Output of a DFT surrogate (not simulated directly)

Within ML-r2SCAN+rVV10, C19H11N3 (P-1) is found to have a rigidity modulus of 5.5 GPa.
Y3Fe7Cu2 (R-3m) was studied in ML-DFT-r2SCAN, where its room-temperature resistivity equals 44.4 μΩ cm.
the Al0.125Ga0.875As0.8125P0.1875/Cd0.375Mg0.625S0.375Te0.625 heterojunction on ZnSe(110) was studied in ML-HSE06 + spin-orbit coupling (remark: this method failed a lab check), where its band offset VBM(first layer) − VBM(second layer) equals 0.21 eV.
monolayer α-In2Se3 (octahedral In down) on Fe(110) was studied in ML-r2SCAN+rVV10, where its unrelaxed interfacial cleavage energy equals 3.93 J/m².
Within ML-DFT-r2SCAN, PbSb(10-11) (#194) is found to have a work function φ of 4.08 eV.
Within ML-DFT-r2SCAN, CsBeVS3(0001) (#164) is found to have a work function φ of 1.54 eV.
Within ML-r2SCAN+rVV10, a neutral selenium-site vacancy (VSe) in Ag8Ga7AlSe8S8 (#1) (at the Se-rich extreme) is found to have a formation enthalpy of 2.33 eV.
1L arsenene contacted by Ti(11-20) was studied in ML-r2SCAN+rVV10 with HSE06 band edges (remark: this method failed a lab check), where its electron barrier height equals 1.40 eV.
Dilute-limit Ru incorporation in bismuth (Bi) (#166) was studied in ML-r2SCAN+rVV10, where its heat of solution ΔH_sol from the pure element equals 2.42 eV.
the La0.5Y0.5GaO3/KTaO3 heterojunction on CaZrO3(001) was studied in an ML model of a dielectric-dependent hybrid + spin-orbit coupling (remark: this method failed a lab check), where its band offset CBM(second layer) − CBM(first layer) equals -1.88 eV.
the interface between BeCu and InAlAs2(110) was studied in ML-r2SCAN with HSE06 band edges (remark: this method failed a lab check), where its electron barrier height equals 0.44 eV.
a-Ge0.05Si0.22S0.73 was studied in ML-r2SCAN+D3 (remark: a learned potential made the glass), where its E_form equals -0.46 eV/atom.
Within ML-HSE06 with spin-orbit coupling where it matters, over all directions, BePt3S4 (P42/mmc) is found to have an effective mass of electrons of 0.66 mₑ.
Pnma CuSbS2(001) on Fm-3m Mg2Si(111) was studied in ML-r2SCAN+rVV10 with HSE06 band edges, where its band offset VBM(film) − VBM(substrate) equals -1.05 eV.
Y2MgSnC (P4/mmm) was studied in ML-DFT-r2SCAN, where its formation energy per atom equals -0.62 eV/atom.
Within ML-r2SCAN+rVV10, amorphous Se77Si23 oxide (remark: a learned potential made the glass) is found to have an E_form of -1.45 eV/atom.
Within ML-r2SCAN+rVV10 with HSE06 band edges, a chromium dopant on a gallium site (CrGa) in CuGa6AsS5 (#157) (at the defect's most favorable μ limit) (remark: further charges may be stable) is found to have a formation energy with the Fermi level at midgap of 1.26 eV.
Te migration by the interstitial mechanism in MgScSi2Te6 (R3) (path: the easiest) was studied in ML-r2SCAN on a learned potential's paths, where its diffusion barrier equals 0.40 eV.
the a-TaO1.82N0.45–1L WSe2 interface was studied in ML-r2SCAN with hybrid band edges (remark: a learned potential made the glass; this method failed a lab check), where its electron tunneling barrier equals 0.05 eV.
AgGaGeS4 (I-42d) (at 300 K) was studied in ML-DFT-r2SCAN, where its lattice thermal conductivity without isotope scattering equals 2.16 W/m-K.
a-Mg0.43Al0.4Si0.17O1.37 was studied in ML-DFT-r2SCAN (remark: a learned potential made the glass), where its E_form equals -2.99 eV/atom.
RbLaS2(10-14) (R-3m) on top of CsHgF3(100) (Pm-3m) was studied in ML-r2SCAN+rVV10 with HSE06 band edges, where its band offset VBM(film) − VBM(substrate) equals 1.37 eV.
Within ML-r2SCANh, a neutral sulfur-site vacancy (VS) in CuBS2 (#115) (at the S-rich extreme) is found to have a formation enthalpy of 2.72 eV.
Au(111) in contact with SrMoO4(001) was studied in ML-r2SCAN+rVV10 (remark: this method failed a lab check), where its work of separation (WoS) equals 0.49 J/m².
Within ML-DFT-r2SCAN, Zr6CoZn2 (#189) is found to have a K0 of 106 GPa.
the PbZrO3/Ba0.5Sr0.5HfO3 heterojunction on Sr0.5Pb0.5ZrO3(001) was studied in an ML model of a dielectric-dependent hybrid + spin-orbit coupling (remark: this method failed a lab check), where its band offset VBM(first layer) − VBM(second layer) equals 1.19 eV.
Within ML-DFT-r2SCAN, Sr3Mg7Ga4 (Immm) is found to have a K0 of 38.2 GPa.
Within ML-r2SCAN+rVV10, Ba3InBi3 (#176) is found to have an effective mass of electrons of 0.37 mₑ.
The (001) surface of BeAlIn7CuP9 (P-1) (from the bulk band edges) was studied in ML-r2SCAN+rVV10, where its E_vac − E_VBM equals 4.86 eV.
Within ML-DFT-r2SCAN, LaMg2GaAu (#129) is found to have a plasma frequency ωp of 4.34 eV.
the interface between RhO2 and SiGe(001) was studied in ML-r2SCAN with HSE06 band edges (remark: this method failed a lab check), where its electron barrier height equals 0.77 eV.
Within an ML model of a learned potential, amorphous silicon tantalum oxynitride (Ta/(Si+Ta) = 0.13, N/(N+O) = 0.2) is found to have a density ρ of 3.13 g/cm3.